Q: What does ML-DFT-HSE06 give for Br12 Cd2 K1 Na1 Ru2 (P312)?
A: The estimated electronic band gap is 1.9 eV.

Q: What does ML-DFT-r2SCAN give for MgCrTeO6 (P-31c)?
A: The heat of formation is -1.9 eV/atom.

Q: What does ML-r2SCAN+rVV10 give for PrCd (111)/ScN (100) (remark: this method failed a lab check)?
A: The work of separation per unit area is 1.4 J/m^2.

Q: What does ML-r2SCAN+rVV10 give for Pb(001) on YTaO4(−111) (M′-fergusonite structure) (remark: this method failed a lab check)?
A: The interface separation energy is 0.4 J/m^2.

Q: What does ML-r2SCAN+rVV10 give for Cr12 F5 H13 O2 S1 (P1̄)?
A: The me* is 6 m_0.

Q: What does ML-DFT-r2SCAN give for Co2 In2 La7 (Cmmm)?
A: The bulk modulus B is 38 GPa.

Task: estimate the ML-DFT-r2SCAN result for In2 Pd1 (110) (P4/mmm).
Answer: specific surface energy 0.9 J/m^2

Q: What does ML-r2SCAN+rVV10 give for Cs1 Na1 S3 Te1 (P2₁/c)?
A: The bulk modulus B is 17 GPa.